* cubic CaS(100)/tetragonal InGaAs$_{2}$(001) [zincblende (100)] junction: ML-r2SCAN+rVV10 with HSE06 band edges valence offset (film less substrate) -2.01 eV
* AlRuCrHf (P1, triclinic): ML-DFT (r2SCAN) electronic permittivity 23.9